Calculated results with some random noise added

| Crystal | Space group | System | Theory | Remark | Result |
|---|---|---|---|---|---|
| monoclinic ZrO$_{2}$ | - | oxygen divacancy (VO–VO) | approximate HSE06 | - | pairing energy (positive = bound) for V$_{O}^{-}$ + V$_{O}^{-}$ → (V$_{O}$-V$_{O}$)$^{2-}$ 0.16 eV |
| wurtzite GaN | P63mc | In on Ga's site next to S on N's site | approximate HSE06 | - | pairing energy (positive = bound) for n-type limit, E$_{F}$ = E$_{c}$ -0.21 eV |
| alpha-Al$_{2}$O$_{3}$ | - | Mg at the Al position next to a vacancy on the Al sublattice (MgAl–VAl) | approximate HSE06 | Mg_Al–v_Al can rearrange into a lower defect; v_Al can rearrange into a lower defect | pairing energy (positive = bound) for Mg$_{Al}^{-}$ + V$_{Al}^{-}$ → (Mg$_{Al}$-V$_{Al}$)$^{2-}$ -0.1 eV |
| β-Si$_{3}$N$_{4}$ | - | C at the Si position next to interstitial H (C$_{Si}$–H$_{i}$) | approximate HSE06 | - | pairing energy (positive = bound) for C$_{Si}^{2-}$ + H$_{i}^{-}$ → (C$_{Si}$-H$_{i}$)$^{3-}$ 0.91 eV |
| monoclinic HfO$_{2}$ | No. 14 | Y at the Hf position next to interstitial Li (Y$_{Hf}$–Li$_{i}$) | approximate HSE06 | some electrons of Y_Hf–Li_i(-2) may be the host's own; some electrons of Li_i(-1) may be the host's own | pairing energy (positive = bound) for Y$_{Hf}^{-}$ + Li$_{i}^{-}$ → (Y$_{Hf}$-Li$_{i}$)$^{2-}$ -0.12 eV |
| magnesium oxide MgO | No. 225 | Sc at the Mg position next to Ti at the Mg position (ScMg–TiMg) | approximate HSE06 | - | pairing energy (positive = bound) for Sc$_{Mg}^{0}$ + Ti$_{Mg}^{0}$ → (Sc$_{Mg}$-Ti$_{Mg}$)$^{0}$ 0.92 eV |
| zincblende SiGe | No. 216 | interstitial F next to interstitial H (F$_{i}$–H$_{i}$), long-range-ordered alloy | approximate HSE06 | F_i can rearrange into a lower defect | pairing energy (positive = bound) for F$_{i}^{-}$ + H$_{i}^{+}$ → (F$_{i}$-H$_{i}$)$^{0}$ 1.25 eV |
| β-Ga2O3 | C2/m | Al on Ga's site next to Cl on O's site | approximate HSE06 | - | pairing energy (positive = bound) for Al$_{Ga}^{0}$ + Cl$_{O}^{+}$ → (Al$_{Ga}$-Cl$_{O}$)$^{+}$ -0.18 eV |
| diamond cubic Si | - | substitutional B impurity next to a substitutional Sn impurity (BSi–SnSi) | approximate HSE06 | - | pairing energy (positive = bound) for B$_{Si}^{-}$ + Sn$_{Si}^{0}$ → (B$_{Si}$-Sn$_{Si}$)$^{-}$ -0.07 eV |
| zinc-blende GaAs | F-43m | C on As's site next to a vacancy of As | approximate HSE06 | v_As can rearrange into a lower defect | pairing energy (positive = bound) for C$_{As}^{-}$ + V$_{As}^{-}$ → (C$_{As}$-V$_{As}$)$^{2-}$ -0.26 eV |
| 4H-SiC | P63mc | Be on Si's site next to Sc on Si's site | approximate HSE06 | Be_Si–Sc_Si can rearrange into a lower defect | pairing energy (positive = bound) for Be$_{Si}^{-}$ + Sc$_{Si}^{0}$ → (Be$_{Si}$-Sc$_{Si}$)$^{-}$ 1.25 eV |
| 2H-AlN | - | B at the Al position next to interstitial H (B$_{Al}$–H$_{i}$) | approximate HSE06 | - | pairing energy (positive = bound) for neutral defects 1.41 eV |